# Estimates from a network trained on simulations

According to ML-DFT-r2SCAN, Cd2Ge6Li4S11Se in No. 5 has a total (electronic + ionic) dielectric constant of 10.6.